At the ML model of a dielectric-dependent hybrid + SOC level, the KTaO3–K0.5Ag0.5Ta0.25Nb0.75O3 heterointerface grown on Ba0.5Ca0.5SnO3(001) (remark: this method failed a lab check) shows a valence band step from K0.5Ag0.5Ta0.25Nb0.75O3 to KTaO3 of -0.3 eV.
According to ML-HSE06, hexagonal SrO2 [P63/mmc] has a predicted bandgap energy of 4.1 eV.
At the ML-r2SCAN+U level, a monoclinic Cd2ZrSeO6(100) slab [C2/c] shows an ionisation energy of 6.2 eV.
According to ML-r2SCAN+rVV10 with HSE06 band edges, ML WSSe (S side down) contacted by Td-WTe2 (remark: this method failed a lab check) has an n-type SBH of 0.6 eV.